At the ML-r2SCAN+rVV10 with HSE06 band edges level, a SnO2(100)/LiNbO2(0001) stack shows an Ev(film) - Ev(substrate) of -3.27 eV. According to ML-r2SCAN+rVV10 with HSE06 band edges, C2/m AlNbO4(110) on P-3m1 Nd2O2Se(01-11) (remark: 4f levels left out) has an Ev(film) - Ev(substrate) of -2.38 eV. According to ML-r2SCAN+rVV10 with HSE06 band edges, a ZrSe2(0001)/PbO(100) stack has an Ev(film) - Ev(substrate) of 0.06 eV. At the ML-r2SCAN+rVV10 with HSE06 band edges level, a BaGeF6(11-20)/BaTe3(001) stack shows an Ev(film) - Ev(substrate) of -4.86 eV. According to ML-r2SCAN+rVV10 with HSE06 band edges, a SrZn2P2(0001)/Na3P(0001) stack, fit 3 has an Ev(film) - Ev(substrate) of 0.28 eV. At the ML-r2SCAN+rVV10 with HSE06 band edges level, an InGaN2(100) [wurtzite (11-20)]/Si(100) stack, fit 3 shows an Ev(film) - Ev(substrate) of -1.19 eV. At the ML-r2SCAN+rVV10 with HSE06 band edges level, an OsSi(100)/Mg2Si(110) stack shows an Ev(film) - Ev(substrate) of 0.19 eV. At the ML-r2SCAN+rVV10 with HSE06 band edges level, a PrSF(001)/CuGaSe2(110) stack (remark: 4f levels left out) shows an Ev(film) - Ev(substrate) of -1.68 eV. At the ML-r2SCAN+rVV10 with HSE06 band edges level, an Y2GeO5(10-1)/Y2O3(110) stack shows an Ev(film) - Ev(substrate) of -0.42 eV. According to ML-r2SCAN+rVV10 with HSE06 band edges, an Y3Al5O12(110)/BaMg2P2(10-11) stack has an Ev(film) - Ev(substrate) of -3.29 eV. According to ML-r2SCAN+rVV10 with HSE06 band edges, a LaOF(001)/ZnF2(100) stack has an Ev(film) - Ev(substrate) of 2.00 eV. According to ML-r2SCAN+rVV10 with HSE06 band edges, Fm-3m KCl(100) on R-3c LaAlO3(10-14) has an Ev(film) - Ev(substrate) of -0.78 eV. At the ML-r2SCAN+rVV10 with HSE06 band edges level, a SnO(001)/Si(111) stack shows an Ev(film) - Ev(substrate) of 0.32 eV. At the ML-r2SCAN+rVV10 with HSE06 band edges level, P31c Si3N4(10-10) on I41/a CaMoO4(001) shows an Ev(film) - Ev(substrate) of 2.67 eV. According to ML-r2SCAN+rVV10 with HSE06 band edges, a NaBr(100)/Ba3Nb2O8(01-12) stack has an Ev(film) - Ev(substrate) of 0.65 eV. At the ML-r2SCAN+rVV10 with HSE06 band edges level, Cmc21 Si2N2O(110) on P-3m1 SrMg2Bi2(0001) shows an Ev(film) - Ev(substrate) of -3.40 eV. At the ML-r2SCAN+rVV10 with HSE06 band edges level, an AlInN2(100) [wurtzite (11-20)]/GaAs(110) stack, fit 2 shows an Ev(film) - Ev(substrate) of -1.30 eV. At the ML-r2SCAN+rVV10 with HSE06 band edges level, a SrS(100)/BaCu2Se2(100) stack shows an Ev(film) - Ev(substrate) of -1.29 eV. At the ML-r2SCAN+rVV10 with HSE06 band edges level, Immm Sr2PdO3(001) on I-42d CuBSe2(101), fit 2 shows an Ev(film) - Ev(substrate) of -0.53 eV. According to ML-r2SCAN+rVV10 with HSE06 band edges, a RbSmO2(10-14)/SrWO4(101) stack (remark: 4f levels left out) has an Ev(film) - Ev(substrate) of 1.75 eV. At the ML-r2SCAN+rVV10 with HSE06 band edges level, a Ge3N4(10-10)/Si(111) stack, fit 2 shows an Ev(film) - Ev(substrate) of -1.49 eV. According to ML-r2SCAN+rVV10 with HSE06 band edges, a Nb2O5(001)/Ge(110) stack has an Ev(film) - Ev(substrate) of -3.82 eV. According to ML-r2SCAN+rVV10 with HSE06 band edges, a BiNbO4(010)/ZnO(0001)A stack has an Ev(film) - Ev(substrate) of -0.46 eV. At the ML-r2SCAN+rVV10 with HSE06 band edges level, a MgCN2(11-20)/SrNiF6(10-10) stack shows an Ev(film) - Ev(substrate) of 2.98 eV. According to ML-r2SCAN+rVV10 with HSE06 band edges, a CaS(100)/Te(10-10) stack, fit 2 has an Ev(film) - Ev(substrate) of -1.02 eV. According to ML-r2SCAN+rVV10 with HSE06 band edges, a rhombohedral InSe(0001)/SrUO4(01-12) stack, fit 2 has an Ev(film) - Ev(substrate) of 1.34 eV. At the ML-r2SCAN+rVV10 with HSE06 band edges level, a Sr2Sn(001)/CdSnP2(110) stack shows an Ev(film) - Ev(substrate) of 0.81 eV. According to ML-r2SCAN+rVV10 with HSE06 band edges, a BaCu2S2(101)/WSe2(0001) stack has an Ev(film) - Ev(substrate) of 0.45 eV. At the ML-r2SCAN+rVV10 with HSE06 band edges level, a KCl(100)/CaPdF6(11-20) stack shows an Ev(film) - Ev(substrate) of 2.11 eV. At the ML-r2SCAN+rVV10 with HSE06 band edges level, a Na3As(0001)/RbLaS2(0001) stack shows an Ev(film) - Ev(substrate) of 2.32 eV. At the ML-r2SCAN+rVV10 with HSE06 band edges level, I-42d ZnSnP2(100) on I-42d CuInSe2(110) shows an Ev(film) - Ev(substrate) of -0.04 eV. According to ML-r2SCAN+rVV10 with HSE06 band edges, a Li2AgSb(110)/CuInS2(110) stack has an Ev(film) - Ev(substrate) of 1.36 eV.